ML-DFT (r2SCAN) predicts that monoclinic HfBiTe₂Pd₁₀ (P2₁) has a resistivity–mean free path product along the best axis of 17.0 ×10⁻¹⁶ Ω m².